- C9H10ClFO2S in P-1: ML-r2SCAN+rVV10 CBM effective mass 6 m0
- C6H14N4O4S in No. 2: ML-r2SCAN+rVV10 CBM effective mass 7 m0
- GePtKrF8 in No. 1: ML-r2SCAN+rVV10 CBM effective mass 8 m0
- Mg3Cd3Te6Au2S in No. 2: ML-r²SCAN CBM effective mass 0.18 m0
- Na5MoO5 in No. 12: ML-r2SCAN+U CBM effective mass 3 m0
- MgZn2F6 in P-31m: ML-r²SCAN CBM effective mass 0.5 m0
- C3H9IN6O in No. 2: ML-r2SCAN+rVV10 CBM effective mass 6 m0
- Cs3KAg2P2 in P3m1: ML-r2SCAN+rVV10 CBM effective mass 0.4 m0
- LiSrYSe3 in C2/m: ML-HSE06 with spin-orbit coupling where it matters, over all directions CBM effective mass 0.4 m0
- BaAl4Se7 in No. 7: ML-r2SCAN+rVV10 CBM effective mass 0.4 m0
- Sc3O3(PO4) in No. 160: ML-r²SCAN CBM effective mass 4 m0
- Ba3SrF8 in No. 139: ML-r²SCAN CBM effective mass 0.6 m0
- Zn2NiS3O12 in No. 1: ML-r2SCAN+U CBM effective mass 28 m0
- Al6Zn5B2Se13S3 in Imm2: ML-r²SCAN CBM effective mass 0.5 m0
- Li2In2GeS6 in No. 9: ML-r²SCAN CBM effective mass 0.4 m0
- Sr2CeAg2Se5 in C2/m: ML-r2SCAN+rVV10 CBM effective mass 30 m0
- C12H16Cl2O4Ni in P21/c: ML-r2SCAN+rVV10 CBM effective mass 16 m0
- Al8O5(BO4)(BO3)3 in C2/m: ML-r²SCAN CBM effective mass 0.5 m0
- SrMgF4 in Cmcm: ML-r²SCAN CBM effective mass 0.5 m0
- AgAl5S8 in No. 51: ML-r2SCAN+rVV10 CBM effective mass 0.5 m0
- Sr3Ga2S6 in No. 146, carriers: electrons: ML-HSE06 with spin-orbit coupling where it matters, over all directions CBM effective mass 0.4 m0
- ThF3Cl in C2/m: ML-r2SCAN+rVV10 CBM effective mass 10 m0
- K8Sb2Te in No. 71: ML-r2SCAN+rVV10 CBM effective mass 0.21 m0
- Zn2GaO6 in C2/c: ML-r2SCAN+U CBM effective mass 6 m0